Values estimated by a neural network for known or invented materials (not calculations).

[ML-r²SCAN] rhombohedral HgMg₄Se₅ (No. 160): volume = 26.9 Å³/atom
[ML-r2SCAN+rVV10] monoclinic GeHf₂O₁₂PtSn₂ (No. 4): distance to the next conduction band = 0.28 eV